Q: What does ML-r2SCAN with HSE06's shift give for amorphous Nb61Ge39 oxide (remark: a learned potential made the glass; this method failed a lab check)?
A: The estimated optical band gap E$_g$ from the Tauc plot is 4.47 eV.